Within ML-r²SCAN+rVV10, a-As₁₀C₂₂Ge₆₀Te₈ (remark: a learned potential made the glass) is found to have an E_form of 0.20 eV/atom.
Within ML-r²SCAN+rVV10, rhombohedral RbPmS₂ (R3̄m, No. 166) (remark: without LO-TO splitting) is found to have a highest phonon wavenumber at q = 0 (without LO–TO splitting) of 265 cm-1.